Wherever a method is named below, the value is a machine-learned estimate of what it would give, not a calculation or measurement. Some random noise has been added.

Based on ML-DFT-HSE06, the binding energy (positive if they attract) (between neutral defects) for Cd replacing Si next to H replacing Ge (Cd_Si–H_Ge) in zincblende SiGe (F-43m, an ordered alloy) is estimated at 1.9 eV.
In ML-DFT-r2SCAN, the interfacial dopant segregation energy associated with an interstitial scandium atom at the interface that SiGe(001) forms with LaSi2 (remark: an idealized interface) is -2.4 eV.
Estimated Eb for neutral pair from neutral constituents (positive = bound) for a defect pair of interstitial B and a Cr dopant on a Ge site in zinc-blende SiGe (F4̄3m, alloy with ordered site occupancy) (ML-DFT-HSE06): 2.88 eV.
For the complex formed when an extra platinum atom between lattice sites joins a single Be2V defect in diamond-cubic Ge (Fd-3m) (remark: all defects neutral), the stepwise interstitial binding energy at the ML-DFT-HSE06 level of theory is 3.84 eV.
Our ML-DFT-r2SCAN estimate of the segregation energy per dopant atom for interstitial manganese at the boundary between SiGe(110) and a film of Hf5Ge3 (remark: an idealized interface) is -2.11 eV.
At the ML-r2SCAN+rVV10 level, the relaxed interfacial work of separation for Co(0001)/In2O3(11-20) (corundum structure) with 4.4e14 oxygen atoms per square centimetre between film and substrate (remark: this method failed a lab check: a work of adhesion's change between two substrates) is about 1.5 J m⁻².
For the dopant segregation energy of interstitial copper in the interfacial region of PtGe/Si(001) (remark: an idealized interface), ML-DFT-r2SCAN yields about -0.9 eV.
The short answer is that the ML-DFT-r2SCAN interfacial dopant segregation energy for beryllium on the Si sublattice at the plane of contact between Pd and Si(110) (remark: an idealized interface) is about -1.83 eV.
